Compound	Method	Remark	n-SBH [eV]
Y₃Si₅ contact to β-Ga₂O₃ (001)	ML-r²SCAN with HSE06 band edges	this method failed a lab check	-0.1
TiGe₂ contact to c-BN (110)	ML-r²SCAN with HSE06 band edges	this method failed a lab check	2.9
ScRh on AlGaN2(0001)	ML-r²SCAN with HSE06 band edges	this method failed a lab check	1.4
Hf5Si3 on InAs(110)	ML-r²SCAN with HSE06 band edges	this method failed a lab check	-0.5